Neural-network predictions (not simulated directly):

Calculations on a neutral Se vacancy in Pt7Se4 in P21212 (Se-rich) with ML-r²SCAN yield a formation energy of 2.37 eV. With ML-r2SCAN+rVV10, we obtain for a neutral missing selenium atom (V_{Se}) in triclinic Ag5 Se4 Te1 in P-1 (Se-rich) a formation energy of 0.83 eV. Calculations on a neutral missing nitrogen atom (V_{N}) in cubic N1 Y1 in Fm-3m (N-rich) with ML-r²SCAN yield a formation energy of 3.11 eV. With ML-r2SCAN+U, we obtain for a neutral missing sulfur atom (V_{S}) in tetragonal Li1 Ni1 S4 Sb1 in P4_122 (S-rich) a formation energy of 1.49 eV. Calculations on a neutral missing silicon atom (V_{Si}) in monoclinic Ag3 B1 Cd1 Se6 Si1 in P2_1/c (Si-rich) with ML-r²SCAN yield a formation energy of 3.00 eV. Calculations on a neutral missing oxygen atom (V_{O}) in monoclinic O12 Ti5 Zr1 in Cm (O-rich) with ML-r²SCAN yield a formation energy of 4.79 eV. With ML-r²SCAN, we obtain for a neutral missing aluminum atom (V_{Al}) in rhombohedral Al1 B6 Bi1 Cu6 O18 in R-3 (Al-rich) a formation energy of 11.70 eV. With ML-r²SCAN, we obtain for a neutral missing tin atom (V_{Sn}) in monoclinic C5 Hf16 Sn3 in Cm (Sn-rich) a formation energy of 3.26 eV.